Surrogate-model predictions

ML-r2SCAN run on SiC [F-43m], Zn(i)(0), 3C finished: migration enthalpy = 1.49 eV